Rough figures, taken from calculations and perturbed at random.

We report the approximate r²SCAN+rVV10 with HSE06 band edges conduction band offset of SiC with respect to MnTiO3 for the SiC(110) (F-43m)/rhombohedral MnTiO3(10-14) heterojunction as about -0.20 eV.
If approximate HSE06 is used for an aluminum–fluorine defect pair (Al_Zn–F_i) in monoclinic indium gallium zinc oxide (P2/m, ordered alloy structure) (remark: F_i can rearrange into a lower defect), the resulting E_bind (neutral defects, positive if bound) is 2.4 eV.
For Ca migration by the interstitial mechanism in SnO2 (P42/mnm, rutile, charge +2), we find the approximate r²SCAN barrier to migration in the [0 0 1] direction to be 0.43 eV.
[approximate HSE06] The E_bind (neutral defects, positive if bound) for Si on Hf's site next to Si on Hf's site in HfZrO4 (Pc, an ordered alloy) is about 1.14 eV.
The approximate r²SCAN+rVV10 functional places the W_sep for antiperovskite Ti3InN(100)/D03 Fe3Al(100) at about 5.33 J m⁻².
Using approximate PBE0, we find that the (-/2-) charge transition level above the VBM for a boron-on-magnesium substitution in B1 magnesium monoxide (remark: some electrons of B_Mg(-2) may be the host's own) is about 6.69 eV.
The rigid work of separation for amorphous HfO2 covered by Bi3Zr (remark: a learned potential made the glass), according to approximate r²SCAN, is 0.84 J m⁻².
Within the approximate r²SCAN with HSE06 band edges approximation, the electron Schottky barrier for InAlAs2(110) with a LaH2 overlayer (remark: this method failed its lab check) takes the value -0.2 eV.
Turning to migration of the sulfur interstitial in zircon-type hafnium(IV) silicate (q = -2) (remark: In r2SCAN a form with the displaced host atom further from the guest, or the host further rearranged, lies up to 0.7 eV below the lowest compact form), the approximate HSE06 barrier to migration in the [0 0 1] direction amounts to 0.15 eV.
Approximate r²SCAN predicts the 3D migration energy barrier E_m for migration of the silver interstitial in tetragonal strontium titanium trioxide (q = +1) to be about 1.5 eV.
In this work, the 3D migration energy E_m (upper bound) for titanium-vacancy-assisted migration of titanium-site yttrium in anatase titanium(IV) oxide (q = -5) (remark: The guest and the vacancy have formal charges of one sign, so they may repel, and be kept together only by the definition) at the approximate r²SCAN level is 2.74 eV.
The approximate r²SCAN prediction for the bulk-to-interface segregation energy ΔE_seg (Si0.5Ge0.5 bulk reference) of the O interstitial at the interface between Si0.5Ge0.5 and the Ge(001) substrate (2D concentration of 0.78×10¹⁴ atoms per cm²) (remark: the alloy is an ordered stand-in) is about -0.03 eV.
Approximate r²SCAN puts the 3D migration energy E_m (upper bound) for migration of the chromium interstitial in ordered zinc-blende GaInAs2 (q = +1, unpaired electrons: 5) at 0.4 eV.
